Learned estimates of DFT results for possibly hypothetical materials (not simulated directly)

ML-DFT-r2SCAN run on NaAlBr4 (sodium tetrabromoaluminate) [Pnna], (001) slab finished: IP = 7.63 eV
ML-DFT-r2SCAN run on Ag10Ge3S11 [P-1], (1-20) surface finished: IP = 5.71 eV
an ML model of the study of adsorption in HSE06 (starting from r²SCAN's structures) run on Hf4SiP2 [Cmcm], (130) slab finished: adsorption energy E_ads of NH3 calculated with the HSE06 hybrid functional = -1.40 eV
an ML model of the study of adsorption in HSE06+D4 (starting from r²SCAN's structures) run on Ba2LaGeSe5 [Cmc21], (110) slab finished: HSE06-D4 Ead of H = 0.09 eV